Output of a DFT surrogate (not calculations):

crystal & space group & functional & net magnetic moment μ [Bohr magnetons per atom] \\
\hline
La6RhTl2 intermetallic & Amm2 & ML-r²SCAN+rVV10 & 0.006 \\
Ta5Bi2BC & P42/n & ML-PBEsol & 0.000 \\